Crystal  Functional  Remark  Work of separation [J/m²]
PdS2 in bilayer form  ML-r²SCAN+rVV10  this method failed a lab check  0.400